Estimated by a model fitted to DFT

Task: estimate the surrogate r2SCAN+rVV10 result for Li(110) on CoSi2(110) (fluorite structure) (remark: this method has passed no lab check, and failed one on pairs that react).
Answer: work of separation 2.26 J/m²

Task: estimate the surrogate r2SCAN+rVV10 result for P4/mmm CoPt(001) on P6/mmm ThNi2(10-11).
Answer: work of separation 4.12 J/m²

Q: What does surrogate r2SCAN+rVV10 give for a Fd-3m ScNi2 (111)/P4/mmm FePd (101) stack?
A: The work of separation is 3.83 J/m².

Task: estimate the surrogate r2SCAN+rVV10 result for a Pmmn Cu3Ge (001)/P63/mmc Co (0001) stack.
Answer: work of separation 3.11 J/m²

Task: estimate the surrogate r2SCAN+rVV10 result for Fm-3m Rh2P(110) on Pm-3m LaAlO3(110) (remark: this method failed a lab check: work of separation).
Answer: work of separation 1.37 J/m²

Task: estimate the surrogate r2SCAN+rVV10 result for a Fm-3m Ir2P (111)/Pm-3n Nb3Sn (111) stack.
Answer: work of separation 4.65 J/m²

Q: What does surrogate r2SCAN+rVV10 give for an I4/mmm NbGa3 (001)/P31c Si3N4 (10-10) stack (remark: this method failed a lab check: work of separation)?
A: The work of separation is 2.13 J/m².

Task: estimate the surrogate r2SCAN+rVV10 result for R-3m LiPb(10-11) on Pnma Sr3SiO(100) (remark: this method failed a lab check: work of separation).
Answer: work of separation 1.02 J/m²